Estimates, from a fitted model

Columns: ML-estimated formation energy [eV/atom]; ML-estimated mean atomic volume [Å³ per atom]; ML-estimated thermal conductivity λ [W/(cm K)]
CsPtBr3: -1.09 33.1 0.0059
NbTi2: -0.03 17.62 0.14
SiH2Cu: 0.06 11.50 0.076
PdSe3: -0.22 21.8 0.038
Rh2Se3: -0.46 17.83 0.040
CeC (cerium monocarbide): -0.47 18.91 0.11
Dy3V4Sn4: -0.47 20.9 0.034
AgBrF4: -1.04 15.80 0.0056